ML-DFT-HSE06 predicts that Ca2SnSrTe4 (Pmm2) has a clamped-ion dielectric permittivity ε(∞) of 8.9.
ML-r2SCAN+rVV10 and HSE06 gives Br5Cs2OU (I4mm) a clamped-ion dielectric permittivity ε(∞) of 3.05.